ML-r2SCAN+rVV10 gives GdC12 [P6/mmm] a resistivity–mean free path product along the best axis of 14.3 ×10⁻¹⁶ Ω m².
ML-r2SCAN predicts that Y3RuNi2 [P4/mmm] has a resistivity–mean free path product along the best axis of 12.3 ×10⁻¹⁶ Ω m².
ML-r2SCAN gives trigonal Cr<sub>4</sub>Mo<sub>8</sub>Ir<sub>3</sub>W [P-3m1] a resistivity–mean free path product along the best axis of 11.3 ×10⁻¹⁶ Ω m².
ML-r2SCAN predicts that Ta5Nb4Pd2 [C2/m] has a resistivity–mean free path product along the best axis of 10.4 ×10⁻¹⁶ Ω m².
ML-r2SCAN gives orthorhombic MoRu<sub>6</sub>Al<sub>5</sub> [Immm] a resistivity–mean free path product along the best axis of 12.7 ×10⁻¹⁶ Ω m².
ML-r2SCAN predicts that orthorhombic Ca<sub>4</sub>Al<sub>2</sub>Ga<sub>6</sub>Ge<sub>3</sub>IrPd<sub>3</sub> [Imm2] has a resistivity–mean free path product along the best axis of 15.9 ×10⁻¹⁶ Ω m².
ML-r2SCAN predicts that monoclinic VNi<sub>4</sub>Sn [C2/m] has a resistivity–mean free path product along the best axis of 12.6 ×10⁻¹⁶ Ω m².
ML-r2SCAN predicts that triclinic CuGePd<sub>2</sub>Pt<sub>3</sub>Rh<sub>4</sub> [P1] has a resistivity–mean free path product along the best axis of 9.9 ×10⁻¹⁶ Ω m².